# Output of a DFT surrogate for possibly hypothetical materials (not first-principles results)

- hexagonal ZnS(10-10) [4H polytype]/wurtzite-stannite Cu2MgSnS4(010) interface: ML-r2SCAN+rVV10 interface dipole 0.26 eV
- hexagonal NbN(10-10)/tetragonal AlInP2(001) [zincblende (100)] interface: ML-r2SCAN+rVV10 interface dipole 1.05 eV